Rough figures, taken from calculations and perturbed at random

formula & symmetry & system & theory & result \\
\hline
Al2O3 & R-3c & diffusing Ni interstitials, q = 0, corundum & approximate r2SCAN & migration barrier (in all three dimensions) 1.75 eV \\
4H-SiC & - & substitutional N on the C sublattice next to Ti replacing a Si atom & approximate HSE06 & binding energy when E_F lies at the conduction band's bottom 1.54 eV \\
monoclinic HfO2 & - & Sc on Hf's site next to W on Hf's site & approximate HSE06 & association energy for Sc_Hf(-1) + W_Hf(0) → Sc_Hf–W_Hf(-1) 0.11 eV \\